The accepted ML-estimated average volume per atom of NaRb6TlTe3O11 is 20.3 Å³.